| crystal | space group | functional | result |
|---|---|---|---|
| Sr3Ca2Pt4Au2P6 | R-3m | ML-r²SCAN, from the Fermi surface | mean plasma frequency 3.84 eV |
| CrNiSi | P-62m | ML-r²SCAN | plasma frequency 1.91 eV |
| Y₆AgIn₅ | Cmmm | ML-r²SCAN | plasma frequency 2.78 eV |
| ZrZn₂Ga₂ | P4/nmm | ML-r²SCAN | plasma frequency 3.78 eV |
| Hf₂CdN | R3̄m | ML-r²SCAN | plasma frequency 4.18 eV |
| V₄CuBi₂₀Se₁₁ | P3̄c1 | ML-r²SCAN | plasma frequency 1.48 eV |
| Hf₁₄ScAl₂Ni₂₀Rh | Fmmm | ML-r²SCAN | plasma frequency 2.66 eV |
| Ni2CaSi | P4/mmm | ML-r²SCAN | plasma frequency 5.28 eV |
| Mg₃CuAl₃P₂ | P6̄2m | ML-r²SCAN | plasma frequency 4.25 eV |
| Zr₃AgGa₃ | C2/m | ML-r²SCAN | plasma frequency 2.44 eV |
| Fe₂In₃Ge₉ | Immm | ML-r²SCAN | plasma frequency 2.86 eV |
| CrCu3Au12 | P4/mmm | ML-r²SCAN | plasma frequency 6.47 eV |
| Ti12GaB3C6 | R3 | ML-r²SCAN | plasma frequency 2.26 eV |
| ordered InSb₁.₅As₁.₅Ir₄Rh₂ | Cm | ML-r²SCAN | plasma frequency 2.96 eV |
| Hf₉MgZr₃In₃N₁₆ | R3m | ML-r²SCAN+rVV10 | plasma frequency 3.30 eV |
| CaCu₄Zn | C2/m | ML-r²SCAN | plasma frequency 5.82 eV |
| ScMgPd₂Al | P4/nmm | ML-r²SCAN | plasma frequency 4.69 eV |
| SrAuPtPb₂ | Cm | ML-r²SCAN | plasma frequency 3.93 eV |
| LaY4Al | Pmma | ML-r²SCAN | plasma frequency 1.84 eV |
| Ca₂Rh₂Sn | Cmmm | ML-r²SCAN | plasma frequency 4.22 eV |
| Pt₉InSb₂ | P4/mmm | ML-r²SCAN | plasma frequency 2.61 eV |
| Sc₂RhGa | P4/mmm | ML-r²SCAN+rVV10 | plasma frequency 4.47 eV |
| TlRh2S4 | P21/m | ML-r²SCAN | plasma frequency 1.85 eV |
| LiRhGa₂ | Fm3̄m | ML-r²SCAN | plasma frequency 7.65 eV |